# Output of a DFT surrogate for real and hypothetical materials

Formula, Theory, Remark, Metal gate effective work function [eV]
OsRh on amorphous ZrO2 with 7 O/nm² between them, ML-DFT-r2SCAN, a learned potential made the glass; this method failed a lab check, 5.64
largely disordered AuCa on amorphous HfSiO4, ML-DFT-r2SCAN, a learned potential made the glass; this method failed a lab check, 3.68
Lu₃Zr/a-HfO₂, ML-DFT-r2SCAN, a learned potential made the glass; this method failed a lab check, 3.33
NbSr/a-ZrO₂, ML-DFT-r2SCAN, a learned potential made the glass; this method failed a lab check, 3.54
Zn₃Hf/a-Al₂O₃, ML-DFT-r2SCAN, a learned potential made the glass; this method failed a lab check, 3.79
"Pb₃Ba/a-Al₂O₃, with 4.5 O/nm² at the interface", ML-DFT-r2SCAN, a learned potential made the glass; this method failed a lab check, 4.19
crystalline TaZrN2 on amorphous Al2O3, ML-DFT-r2SCAN, a learned potential made the glass; this method failed a lab check, 4.53
Pt₃Cr/a-Al₂O₃, ML-DFT-r2SCAN, a learned potential made the glass; this method failed a lab check, 5.07
"crystalline WAlN₂/a-HfO₂, with 2 O/nm² at the interface", ML-DFT-r2SCAN, a learned potential made the glass; this method failed a lab check, 4.24
CrTa/a-HfO₂, ML-DFT-r2SCAN, a learned potential made the glass; this method failed a lab check, 3.79
ReTi/a-SiO₂, ML-DFT-r2SCAN, a learned potential made the glass; this method failed a lab check, 3.80
"crystalline VW/a-HfO₂, with 2 O/nm² at the interface", ML-DFT-r2SCAN, a learned potential made the glass; this method failed a lab check, 3.98
Sb3Ta on amorphous ZrO2, ML-DFT-r2SCAN, a learned potential made the glass; this method failed a lab check, 4.58
"Mo₃Re/a-Al₂O₃, with 7 O/nm² at the interface", ML-DFT-r2SCAN, a learned potential made the glass; this method failed a lab check, 4.87
"largely disordered ReNi/a-Al₂O₃, with 4.5 O/nm² at the interface", ML-DFT-r2SCAN, a learned potential made the glass; this method failed a lab check, 5.07
InNi on amorphous Al2O3 with 2 O/nm² between them, ML-DFT-r2SCAN, a learned potential made the glass; this method failed a lab check, 4.59
Os on amorphous HfSiO4 with 4.5 O/nm² between them, ML-DFT-r2SCAN, a learned potential made the glass; this method failed a lab check, 5.37
"largely disordered AlBa/a-ZrO₂, with 7 O/nm² at the interface", ML-DFT-r2SCAN, a learned potential made the glass; this method failed a lab check, 3.46
"Pd₃Cr/a-HfO₂, with 2 O/nm² at the interface", ML-DFT-r2SCAN, a learned potential made the glass; this method failed a lab check, 4.91
crystalline WCuC2 on amorphous ZrO2, ML-DFT-r2SCAN, a learned potential made the glass; this method failed a lab check, 4.43
"crystalline V₃NbC₄/a-Al₂O₃, with 4.5 O/nm² at the interface", ML-DFT-r2SCAN, a learned potential made the glass; this method failed a lab check, 4.13
MoZr on amorphous HfO2, ML-DFT-r2SCAN, a learned potential made the glass; this method failed a lab check, 3.56
Co3Pd on amorphous HfSiO4 with 4.5 O/nm² between them, ML-DFT-r2SCAN, a learned potential made the glass; this method failed a lab check, 5.40
Ca₃Ti/a-ZrO₂, ML-DFT-r2SCAN, a learned potential made the glass; this method failed a lab check, 3.55